Surrogate-model predictions

{"compound": "m-O2Zr", "system": "complex formed by Re replacing Zr and As replacing O", "method": "ML-predicted HSE06", "binding energy (positive if they attract) (Fermi level at mid-gap) [eV]": 1.48}
{"compound": "tetragonal rutile O2Sn", "system": "complex formed by the Cu interstitial and S replacing O", "method": "surrogate HSE06", "remark": "shallow levels aren't counted", "transition level above valence band (+4/+2) [eV]": 0.66}
{"compound": "fcc Pt", "system": "vacancy-assisted diffusion of substitutional B on Pt sites", "method": "surrogate r²SCAN", "migration barrier [eV]": 0.75}
{"compound": "zircon-type O4SiZr", "system": "Ni_i diffusion, q = +1", "method": "surrogate HSE06", "migration barrier [eV]": 0.39}
{"compound": "GeO2", "space_group": "P3121", "system": "Y migration by the interstitial mechanism, α-quartz, charge +3", "method": "ML-HSE06", "migration barrier [eV]": 0.54}
{"compound": "3C-SiC", "space_group": "F-43m", "system": "K on C's site next to S on Si's site", "method": "ML-HSE06", "binding energy (positive if they attract) (between neutral defects) [eV]": 3.71}
{"compound": "diamond cubic Si", "system": "complex formed by the Co interstitial and substitutional As", "method": "surrogate HSE06", "remark": "shallow levels aren't counted", "transition level above valence band (+2/+1) [eV]": 0.66}
{"compound": "wurtzite GaN", "space_group": "P63mc", "system": "As on N's site next to interstitial Mn", "method": "ML-predicted HSE06", "remark": "shallow levels aren't counted", "transition level below conduction band (+3/+2) [eV]": 2.5}